This document contains no calculations or measurements, only machine-learned estimates of what each named method would give. Some random noise has been added.

ML-hybrid DFT (HSE06) predicts the E_bind for neutral pair from neutral constituents (energy released on pairing) for the In–F complex (In_Ge–F_i) in diamond-cubic germanium (Fd-3m, No. 227) to be about 0.8 eV.
According to ML-hybrid DFT (HSE06), the total vacancy-dopant binding energy for a monovacancy with one P and two Se substituted in its first shell in Ge (remark: all defects neutral) equals 6.1 eV.
With exchange and correlation described by ML-hybrid DFT (HSE06), the pair binding energy for neutral pair from neutral constituents (positive if bound) for Mn in an interstitial position neighboring a Sc substitutional (Mnᵢ–Sc_Si) in diamond cubic silicon is about 1.82 eV.
For the pairing energy (neutral defects, positive = bound) of a defect pair of a substitutional germanium dopant and a substitutional rhenium dopant in diamond cubic Si, ML-hybrid DFT (HSE06) yields -0.1 eV.
System: S on Si's site next to interstitial Au in zinc-blende SiGe (F-43m, an ordered alloy); functional: ML-hybrid DFT (HSE06); complex binding energy (neutral pair from neutral constituents, energy released on pairing): 1.3 eV.
The predicted pair binding energy for neutral defects (positive if bound) for interstitial Mn next to interstitial Zr in diamond-cubic Ge (Fd-3m), using ML-hybrid DFT (HSE06), is about 1.8 eV.
For the binding energy of the complex (energy cost of separating the pair) for neutral defects of Cd on Si's site next to Nb on Ge's site in zinc-blende SiGe (F-43m, an ordered alloy), ML-hybrid DFT (HSE06) yields about 1.2 eV.
When Ru on Si's site next to interstitial Mn in zinc-blende SiGe (F-43m, an ordered alloy) is treated with ML-hybrid DFT (HSE06), the binding energy Eb for neutral pair from neutral constituents (energy cost of separating the pair) is 1.4 eV.
With ML-hybrid DFT (HSE06), the binding energy (neutral defects, > 0 is attractive) for tantalum in an interstitial position paired with gold in an interstitial position in zincblende Si₀.₅Ge₀.₅ (ordered alloy) is about 1.05 eV.
We report the ML-hybrid DFT (HSE06) complex binding energy for neutral pair from neutral constituents (energy cost of separating the pair) for substitutional Co adjacent to substitutional Sn in Si as -0.1 eV.
At the ML-hybrid DFT (HSE06) level, the total binding energy (energy released on assembling the neutral cluster from isolated neutral defects) for a vacancy decorated with three Mg and one Al on adjacent substitutional sites in silicon-I is about 6.1 eV.
The ML-hybrid DFT (HSE06) prediction for the complex binding energy (neutral defects, isolated defects minus complex) of the manganese-barium pair (Mn$_\text{i}$–Ba$_\text{Ge}$) in diamond-cubic germanium is about 2.13 eV.
For the association energy (positive if bound) for neutral pair from neutral constituents of Nb on Si's site next to interstitial H in zinc-blende SiGe (F-43m, an ordered alloy), ML-hybrid DFT (HSE06) yields 1.4 eV.
Question: For the Ca<sub>Ge</sub>–Ru<sub>i</sub> complex in zinc-blende GeSi (compositionally ordered alloy), what is the association energy for neutral pair from neutral constituents (positive means attraction) in ML-hybrid DFT (HSE06)? Answer: 2.2 eV.
The pairing energy for neutral pair from neutral constituents (positive means attraction) obtained with ML-hybrid DFT (HSE06) for Al on Ge's site next to Ba on Ge's site in diamond-cubic Ge (Fd-3m) is about 1.0 eV.
Modelling a vacancy with one Sb and one Al on neighbouring lattice sites in germanium (Ge) with ML-hybrid DFT (HSE06), one finds that the total neutral-cluster binding energy is about 2.44 eV.
